Neural-network predictions for possibly hypothetical materials (not first-principles results)

We ran ML-r²SCAN+SOC on Ra7SrLa16Zr8N32 (Cmcm) and found that its VB spin splitting is 0.0 meV.
We ran ML-r2SCAN on Fe3Ag2Sb5As (R3) and found that its N(E_F) is 0.38 per eV per atom.
When Zr4AgAl (F222) is calculated with ML-r2SCAN, the C12 is 83 GPa.
When Si2VO5 (Cm) is calculated with ML-r²SCAN+U, the transverse sound velocity is 3.9 km s⁻¹.
We ran ML-r2SCAN on SrLaAu2Si2 (P-3m1) and found that its interband ε_2 at 5 eV is 8.0.
We ran ML-r2SCAN on MgNb3Se6 (P6322) and found that its estimated band gap including spin-orbit coupling is 0.0 eV.
We ran ML-r²SCAN+rVV10 on In(101) on a TiAl3(001) substrate, lattice match 4 and found that its junction contact potential is -0.3 eV.
We ran ML-r2SCAN on lanthanum(III) tungstate (P-421m) and found that its average ħω_LO is 50 meV.
When La3Pd3Ag (C2/m) is calculated with ML-r2SCAN, the Pugh's ductility index (B/G) is 4.3.
We ran ML-r2SCAN on BaMg2P2 (P-3m1) and found that its m_e* (DOS) is 1.3 mₑ.
We ran ML-r²SCAN+rVV10 with HSE06 band edges on an Al vacancy in ordered Ga0.25Al0.75As (P-43m) (in the growth that favours it most) (remark: further charges may be stable) and found that its formation energy at the VBM for charge state +1 is 2.5 eV.
When substitutional As on the O site in La2Ni2O5 (P42/m) is calculated with ML-r²SCAN, against HSE06's band edges, the depth of the defect's deepest level from the nearer band edge is 1.4 eV.